README: all listed values are machine-learned estimates of what the stated method would give and should not be cited as calculations or measurements. Some random noise has been added.

If surrogate DFT-r2SCAN is used for the Hf2Si/SiGe (100) interface with one Co atom in an interstitial position (remark: an idealized interface), the resulting best-site segregation energy (interface minus semiconductor interior) is about -2.6 eV.
In surrogate DFT-HSE06, the binding energy Eb (neutral defects, isolated defects minus complex) associated with phosphorus at the nitrogen position paired with gold in an interstitial position (P_N–Au_i) in wurtzite AlN is 0.7 eV.
With exchange and correlation described by surrogate DFT-r2SCAN, the segregation energy per dopant atom for the Nb interstitial at the interface that Si (111) forms with Er5Si3 (Mn5Si3 type) (remark: an idealized interface) is -2.8 eV.
Within surrogate DFT-HSE06, the complex binding energy (neutral defects, positive = bound) for Ni on Si's site next to Zr on Si's site in diamond cubic Si (Fd-3m) comes to 1.75 eV.
For Bi on Sc's site next to interstitial H in cubic Sc2O3 (Ia-3), the surrogate DFT-HSE06 binding energy E_b (neutral pair from neutral constituents, energy cost of separating the pair) is 1.04 eV.
Estimated relaxed interfacial work of separation for the W (110)/Si-terminated 312 MAX-type Ti3SiC2 (0001) boundary decorated with O at a coverage of 0.50 ML (remark: this method has passed no lab check, and failed one on pairs that react) (surrogate r2SCAN+rVV10): 2.1 J/m².
Applied to the complex formed by a Sc interstitial defect and substitutional As on the Te site (Sc_i–As_Te) in cubic CdTe, surrogate DFT-HSE06 gives the binding energy (positive if they attract) (between neutral defects) as 2.31 eV.
